Estimated by a model fitted to DFT

Calculations on Co2Si-type Ni2Ge(101) on β-ThCl4(101) with ML-r2SCAN+rVV10 (remark: this method failed a lab check: work of separation) yield a work of interfacial separation of 0.37 J/m^2.
Calculations on tetragonal TaMoN(001) on cubic LaCd(110) with ML-r2SCAN+rVV10 yield a work of interfacial separation of 1.75 J/m^2.
With ML-r2SCAN+rVV10, we obtain for Bi(0001) on WB(112) (α-MoB structure) (remark: this method has passed no lab check, and failed one on pairs that react) a work of separation (WoS) of 1.02 J/m^2.
With ML-r2SCAN+rVV10, we obtain for cubic YPt3(111) on hexagonal Mg(0001) a work of interfacial separation of 2.62 J/m^2.
Calculations on Pm-3m TiTc(110) on Fm-3m CaF2(110) with ML-r2SCAN+rVV10 (remark: this method failed a lab check: work of separation) yield a work of interfacial separation of 0.65 J/m^2.
With ML-r2SCAN+rVV10, we obtain for body-centered cubic Na(100) on rhombohedral Ba2PCl(10-14) (remark: this method failed a lab check: work of separation) a work of interfacial separation of 0.36 J/m^2.
With ML-r2SCAN+rVV10, we obtain for F-43m CdS(111)A on R-3m RbHoSe2(0001) a work of interfacial separation of 0.3 J/m^2.
Calculations on cubic V3Sn(100) on hexagonal Be(0001) with ML-r2SCAN+rVV10 yield a work of interfacial separation of 2.88 J/m^2.
Calculations on Fm-3m Pb(111) on Pm-3m Ni3Si(110) with ML-r2SCAN+rVV10 yield a work of interfacial separation of 2.77 J/m^2.
With ML-r2SCAN+rVV10, we obtain for cubic GaAs(110) on monoclinic Bi2In4S9(100) a work of interfacial separation of 0.66 J/m^2.
Calculations on tetragonal TiH2(112) on cubic ScPd3(110) with ML-r2SCAN+rVV10 yield a work of interfacial separation of 2.76 J/m^2.
With ML-r2SCAN+rVV10, we obtain for orthorhombic Ta5B6(010) on orthorhombic Pb3O4(100) (remark: this method failed a lab check: work of separation) a work of interfacial separation of 2.87 J/m^2.
Calculations on cubic NdB6(111) on tetragonal NbAs(101) with ML-r2SCAN+rVV10 yield a work of interfacial separation of 1.79 J/m^2.
With ML-r2SCAN+rVV10, we obtain for monoclinic ZrSe3(001) on tetragonal Cu2HgGeS4(001) a work of interfacial separation of 0.34 J/m^2.
Calculations on hexagonal Nb5N6(0001) on hexagonal YCu5(0001) with ML-r2SCAN+rVV10 yield a work of interfacial separation of 2.7 J/m^2.
With ML-r2SCAN+rVV10, we obtain for orthorhombic IrSi(101) on hexagonal BN(0001) (remark: this method failed a lab check: work of separation) a work of interfacial separation of 0.41 J/m^2.